Predictions of a model fitted to DFT (not calculations):

formula & symmetry & system & theory & surface energy per unit area [J m⁻²] \\
\hline
Pt3Te2 & Cmcm & (151) surface & ML-DFT-r2SCAN & 0.46 \\
Cs$_{2}$Y$_{3}$Cd$_{26}$Pt$_{12}$N$_{3}$ & F$\bar{4}$3m, No. 216 & (111) surface & ML-DFT-r2SCAN & 0.71 \\